Estimates for ideal, clean interfaces

- bcc Mo(110)/cubic SrTiO$_{3}$(110): ML-predicted r2SCAN+rVV10 (remark: this method failed a lab check: work of separation) work of separation (WoS) 2 J/m²
- cubic LaRh$_{2}$(100)/monoclinic Pd$_{7}$Se$_{2}$(001): ML-predicted r2SCAN+rVV10 work of separation (WoS) 3.6 J/m²